All results below come from a machine-learned surrogate that estimates what the named method would give; none is a calculation or measurement. Some random noise has been added.

For the Mn_i defect at an interface site in the Ti (hcp)/Ge(110) stack (remark: an idealized interface), surrogate r2SCAN gives the dopant segregation energy (best interface site relative to the semiconductor interior, negative if the interface is preferred) as about -3.00 eV.
In surrogate r2SCAN, the dopant segregation energy associated with a single Li interstitial at the junction of Tm (hcp) and SiGe(001) (remark: an idealized interface) is -0.53 eV.
Within the surrogate r2SCAN approximation, the bulk-to-interface segregation energy for In on a host lattice site where Cu3Se2 meets Si(001) (remark: an idealized interface) takes the value -1.9 eV.
Our surrogate r2SCAN estimate of the interface segregation energy (referenced to the dopant inside the semiconductor, negative if the best interface site attracts it) for interstitial Ru at the interface between amorphous La0.8Si0.2O1.6 and Si(001) (remark: an idealized interface; a learned potential made the glass) is -1.0 eV.
For the interfacial segregation energy (energy at the preferred interface site, taking the semiconductor interior as zero) of substitutional Ga at the plane of contact between IrSi (MnP type) and Si(110) (remark: an idealized interface), surrogate r2SCAN yields -1.0 eV.
According to surrogate r2SCAN, the segregation energy (best interface site versus semiconductor bulk, negative values favour pile-up) for a single Cr interstitial at the interface of Si(110) with an overlayer of ScGa3 (remark: an idealized interface) equals -2.1 eV.
For reference, the surrogate r2SCAN best-site segregation energy (interface minus semiconductor interior) for an interstitial N atom at the plane of contact between BaGe and Si(111) (remark: an idealized interface) is -2.0 eV.
Surrogate r2SCAN segregation energy for the Li/Si(001) interface with substitutional Te (remark: an idealized interface): -4.6 eV.
Modelling one Fe atom in an interstitial position in the interfacial region of Zr5Ge3/Si(001) (remark: an idealized interface) with surrogate r2SCAN, one finds that the dopant segregation energy (best interface site relative to the semiconductor interior, negative if the interface is preferred) is -2.8 eV.
The interfacial segregation energy that surrogate r2SCAN assigns to the GdSi2/Ge(001) heterointerface hosting an interstitial Al atom (remark: an idealized interface) is -2.6 eV.
Modelling a single O interstitial at the interface between Cr3Ga and Si(001) (remark: an idealized interface) with surrogate r2SCAN, one finds that the segregation energy (energy change on moving the dopant from inside the semiconductor to its most stable interface site) is -0.64 eV.
Surrogate r2SCAN | interstitial B placed at the Re (hcp)-on-SiGe(110) interface (remark: an idealized interface) | best-site segregation energy | -3.56 eV
For reference, the surrogate r2SCAN solute segregation energy (energy with the dopant at its preferred interface site less that with it in the semiconductor) for ErSb on SiGe(110) with Be at a site normally held by Si at the interface (remark: an idealized interface) is -0.4 eV.
